- amorphous Sm0.7Ba0.3O1.35/Si interface: ML-r²SCAN with hybrid band edges (remark: a learned potential made the glass; this method failed a lab check; 4f levels left out) ΔEc (Sm0.7Ba0.3O1.35 relative to Si) 1.26 eV
- amorphous Y0.6Dy0.4O1.5 on GaN: ML-r²SCAN with hybrid band edges (remark: a learned potential made the glass; this method failed a lab check; 4f levels left out) ΔEc (Y0.6Dy0.4O1.5 relative to GaN) 1.30 eV
- amorphous Nb0.6Ge0.4O2.3/1L MoS2 interface: ML-r²SCAN with hybrid band edges (remark: a learned potential made the glass; this method failed a lab check) ΔEc (Nb0.6Ge0.4O2.3 relative to MoS2) 0.74 eV
- amorphous Hf0.7In0.3O1.85/GaN interface: ML-r²SCAN with hybrid band edges (remark: a learned potential made the glass; this method failed a lab check) ΔEc (Hf0.7In0.3O1.85 relative to GaN) 0.48 eV
- amorphous Tm0.7Cd0.3O1.35/GaN interface: ML-r²SCAN with hybrid band edges (remark: a learned potential made the glass; this method failed a lab check; 4f levels left out) ΔEc (Tm0.7Cd0.3O1.35 relative to GaN) 0.13 eV
- amorphous Pr0.7Y0.3O1.5/4H-SiC interface: ML-r²SCAN with hybrid band edges (remark: a learned potential made the glass; this method failed a lab check; 4f levels left out) ΔEc (Pr0.7Y0.3O1.5 relative to 4H-SiC) -0.18 eV
- amorphous BeO0.61N0.26/GaP interface: ML-r²SCAN with hybrid band edges (remark: a learned potential made the glass; this method failed a lab check) ΔEc (Be1O0.61N0.26 relative to GaP) 2.45 eV
- amorphous Zr0.7Sn0.3O2/4H-SiC interface: ML-r²SCAN with hybrid band edges (remark: a learned potential made the glass; this method failed a lab check) ΔEc (Zr0.7Sn0.3O2 relative to 4H-SiC) -0.29 eV
- amorphous SiMoO4 on 4H-SiC: ML-r²SCAN with hybrid band edges (remark: a learned potential made the glass; this method failed a lab check) ΔEc (SiMoO4 relative to 4H-SiC) 0.57 eV
- amorphous Ti0.9Ga0.1O1.95/4H-SiC interface: ML-r²SCAN with hybrid band edges (remark: a learned potential made the glass; this method failed a lab check) ΔEc (Ti0.9Ga0.1O1.95 relative to 4H-SiC) -0.34 eV
- amorphous AlLuO3/GaN interface: ML-r²SCAN with hybrid band edges (remark: a learned potential made the glass; this method failed a lab check) ΔEc (AlLuO3 relative to GaN) 1.92 eV
- amorphous B0.9Y0.1O0.91N0.39 on 4H-SiC: ML-r²SCAN with hybrid band edges (remark: a learned potential made the glass; this method failed a lab check) ΔEc (B0.9Y0.1O0.91N0.39 relative to 4H-SiC) 2.79 eV